Properties predicted by machine learning for known or invented materials.

* amorphous SiO2–HfO2 dielectric stack incorporating a layer of Yb–B–O with cation fractions of 75% Yb and 25% B: ML-DFT-r2SCAN (remark: a learned potential made the glass; this method failed a lab check; the HfO2 is largely crystalline) shift in threshold voltage -0.23 V
* BaNbSbO6 (P-31c), Ti_Nb defect: ML-DFT-HSE06 (remark: further charges may be stable) (0/-) CTL above the VBM 1.2 eV
* I4122 CdAs2(100) on Cmcm TlI(001), fit 2: ML-r2SCAN+rVV10 (remark: this method failed a lab check) ideal work of separation 0.5 J/m²
* HfFeSnBi3 (001) (P-1): ML-r2SCAN+rVV10 specific surface energy 0.3 J/m²
* orthorhombic ZrSi (111)/cubic K2O (110), fit 3: ML-r2SCAN+rVV10 with HSE06 band edges (remark: this method failed a lab check) electron Schottky barrier 0.5 eV
* cubic SrPd2 (110)/rhombohedral SrNiF6 (11-20): ML-r2SCAN+rVV10 with HSE06 band edges (remark: this method failed a lab check) electron Schottky barrier 0.4 eV
* Na3Ca6NbAgO11 (Fddd), v_Ca defect: ML-DFT-HSE06 (remark: further charges may be stable) (0/-) CTL above the VBM 0.4 eV
* Cs2Ir9Al7Sb2 (P4/nmm): ML-DFT-HSE06 estimated bandgap energy 0.0 eV
* amorphous HfSiO4 on Ge: ML-r2SCAN with hybrid band edges (remark: a learned potential made the glass; this method failed a lab check) electron injection barrier 3.5 eV
* TiC (100)–h-BN monolayer interface: ML-r2SCAN+rVV10 with HSE06 band edges (remark: this method failed a lab check) electron Schottky barrier 3.1 eV
* LaCu2Al4Si (P4/nmm): ML-DFT-r2SCAN estimated bandgap energy 0.0 eV
* Pd6Ag5Zn (R3c): ML-DFT-r2SCAN incompressibility 141 GPa
* SiO2 (100) (P41212) covered by monoclinic Ga4GeO8 (001): ML-r2SCAN+rVV10 with HSE06 band edges valence band step from SiO2 to Ga4GeO8 0.5 eV
* Ta4C3SCl (R3m): ML-DFT-r2SCAN estimated bandgap energy 0.0 eV
* Li2Be4Al2SeS7 (Pmn21): ML-DFT-r2SCAN m_e* 0.6 m_e
* AlCrSe3 (P21/m): ML-r2SCAN+rVV10 effective mass of a hole (m*_h) 1.2 m_e
* amorphous boron silicon calcium aluminum oxide (B0.67Si0.13Ca0.12Al0.08O1.505): ML-r2SCAN+rVV10 (remark: a learned potential made the glass) ΔE_f -2.8 eV/atom
* Fd-3m LaPt2(111) on P63mc CdS(11-20), fit 3: ML-r2SCAN+rVV10 with HSE06 band edges (remark: this method failed a lab check) electron Schottky barrier 0.0 eV
* EuYPdO4 (Pbca), (102) surface: ML-RPBE energy of nitrogen adsorption with the revised Perdew–Burke–Ernzerhof (RPBE) functional 1.5 eV
* Y6SnSe4 (Cccm): ML-r2SCAN+rVV10 incompressibility 75 GPa
* Ba2Si2NbF12 (P-1): ML-r2SCAN+U estimated bandgap energy 1.7 eV
* Ca3Si2MoO9 (C2/m): ML-DFT-HSE06 estimated bandgap energy 1.6 eV
* CaC(BO3)2 (R-3): ML-r2SCANh electronic part of the relative permittivity (ε_el) 2.6
* K2Cd2W2Se4I3Cl3 (R3): ML-DFT-HSE06 estimated bandgap energy 1.9 eV
* Ti5VInCu3Sb2 (Cmmm): ML-DFT-PBEsol ρ(300 K) 92 μΩ·cm
* MgCrS2 (310) (C2/c): ML-DFT-r2SCAN specific surface energy 0.5 J/m²
* Zn0.8125Mg0.1875Se/Al0.6875Ga0.3125As interface, strained to GaAs (001): ML-HSE06+SOC (remark: this method failed a lab check) valence band step from Al0.6875Ga0.3125As to Zn0.8125Mg0.1875Se -0.8 eV
* Al2Zn2GaTe2As3 (20-1) (P-1): ML-DFT-r2SCAN r2SCAN E_ad(CO) -0.6 eV
* TiBi2TeS4 (P-1), temperature: 300: ML-r2SCAN+rVV10 isotopically pure average lattice thermal conductivity at 300 K (r2SCAN, BTE) 1.3 W/(m K)
* strontium in titanium at 650 K: ML-DFT-r2SCAN intergranular segregation free energy -0.5 eV
* potassium hexafluoroplumbate(IV) (K2PbF6) (Fm-3m): ML-DFT-r2SCAN m_e* 1.0 m_e
* KSc4B6O2 (P-3m1): ML-DFT-PBEsol shear modulus 116 GPa